crystal & space group & case & method & remark & result \\
\hline
PbTiO$_3$/K$_{0.5}$Na$_{0.5}$SbO$_3$ interface, strained to NdScO$_3$ (001) & - & - & an ML model of a dielectric-dependent hybrid with spin–orbit coupling & this method failed a lab check & valence-band edge of PbTiO$_3$ above that of K$_{0.5}$Na$_{0.5}$SbO$_3$ 1.56 eV \\
hexagonal C(0001)/Gd$_3$GaO$_6$(110) stack & - & - & ML-r²SCAN+rVV10 with HSE06 band edges & this method failed a lab check; 4f levels left out & n-SBH 3.78 eV \\
AlAs0.875P0.125/AlP on AlAs0.9375P0.0625(001) & - & - & ML-HSE06 with spin–orbit coupling & this method failed a lab check & conduction-band edge of AlP above that of AlAs$_{0.875}$P$_{0.125}$ -0.39 eV \\
Pd(PF$_6$)$_2$ & P$\bar{1}$, no. 2 & (01$\bar{2}$) surface plane, from the bulk band edges & ML-r²SCAN+rVV10 & - & ionization potential (IP) 9.78 eV \\
crystalline RuTaN$_2$/ZrO$_2$, interfacial oxygen 7 nm⁻² & - & - & ML-r2SCAN meta-GGA & a learned potential made the glass & unrelaxed work of adhesion 4.02 J m⁻² \\
Y$_3$Ni$_4$ & Fmm2, no. 42 & (110) surface plane & ML-r2SCAN meta-GGA & - & surface formation energy 1.33 J m⁻² \\
SrHfO3/AgTa0.25Nb0.75O3 on K0.5Na0.5NbO3(001) & - & - & an ML model of a dielectric-dependent hybrid with spin–orbit coupling & this method failed a lab check & conduction-band edge of AgTa$_{0.25}$Nb$_{0.75}$O$_3$ above that of SrHfO$_3$ -2.81 eV \\
CuGaBr$_4$ & I$\bar{4}$, no. 82 & calculated at 300 K & ML-r²SCAN+rVV10 & - & phonon thermal conductivity of the isotopically pure crystal 0.90 W/(m K) \\
crystalline Nb3CrC4 on amorphous HfO2 & - & - & ML-r2SCAN meta-GGA & a learned potential made the glass; this method failed a lab check & Φ$_m$,eff 4.26 eV \\
tetragonal BaN2Ti & P4/nmm & - & ML-r2SCAN meta-GGA & - & static dielectric constant ε$_0$ 29.4 \\
BaFeO3 & C2/m & (20-1) surface, from the bulk band edges & ML-r2SCAN meta-GGA & - & ionization potential (IP) 4.44 eV \\
BaTe$_2$S$_4$ & P2$_1$/m, no. 11 & (001) surface plane, from the bulk band edges & ML-r2SCAN meta-GGA & - & ionization potential (IP) 4.79 eV \\